CoMoSeO<sub>6</sub> [C2/c] by ML-r2SCAN+U (remark: without LO-TO splitting) → highest zone-center phonon 845 cm-1
amorphous SiO<sub>2</sub>/HfO<sub>2</sub> gate stack with 75% Pa–25% Gd oxide dipole layer by ML-DFT (r2SCAN) (remark: a learned potential made the glass; this method failed a lab check; the HfO2 is largely crystalline) → threshold shift -0.191 V